Neural-network predictions for known or invented materials (not calculations)

When K(110) on PtCoO2(01−12) (delafossite structure) is calculated with ML-r²SCAN+rVV10 (remark: this method failed a lab check), the work of separation (WoS) is 1.54 J m-2.